# Approximate values from a learned model for materials that may not exist (not simulated directly)

amorphous HfO2-Ga2O3-SiO2 (molar ratio 46.6:22.7:30.7) by ML-r2SCAN with HSE06's shift (remark: a learned potential made the glass; this method failed a lab check) => estimated optical band gap (Tauc) 5.25 eV
amorphous Ge26S67Te7 by ML-r2SCAN with HSE06's shift (remark: a learned potential made the glass; this method failed a lab check) => estimated optical band gap (Tauc) 2.03 eV
amorphous Ge70N17K13 oxynitride with 27% N by ML-r2SCAN with HSE06's shift (remark: a learned potential made the glass; this method failed a lab check) => estimated optical band gap (Tauc) 3.72 eV
amorphous Y2O3-HfO2-SiO2 (molar ratio 26.6:43:30.4) by ML-r2SCAN with HSE06's shift (remark: a learned potential made the glass; this method failed a lab check) => estimated optical band gap (Tauc) 5.79 eV
amorphous TiO2-doped HfO2 (15 mol% TiO2) by ML-r2SCAN with HSE06's shift (remark: a learned potential made the glass; this method failed a lab check) => estimated optical band gap (Tauc) 4.35 eV
amorphous CaO-SiO2-HfO2 (molar ratio 55:32:13) by ML-r2SCAN with HSE06's shift (remark: a learned potential made the glass; this method failed a lab check) => estimated optical band gap (Tauc) 5.91 eV
amorphous Ta2O5-MgO (molar ratio 48.1:51.9) by ML-r2SCAN with HSE06's shift (remark: a learned potential made the glass; this method failed a lab check) => estimated optical band gap (Tauc) 4.85 eV
amorphous Lu42Ge40As18 by ML-r2SCAN with HSE06's shift (remark: a learned potential made the glass; this method failed a lab check) => estimated optical band gap (Tauc) 1.95 eV